Estimates, from a fitted model

# ML-estimated formation enthalpy [eV atom⁻¹]; ML-estimated bulk modulus [GPa]
MnVO4: -2.24 74
ScLaSe3: -2.10 68
tetragonal CaMgPI (P4/nmm): -1.39 39.3
orthorhombic Nd6Br7 (Pnnm): -1.70 31.6
Ga2GeLi2O8Sr2: -2.55 84
K3Na4P9S2O32: -2.35 35.5
KRb3Sn6BrCl17: -1.48 16.2
NaC3: 0.16 38.9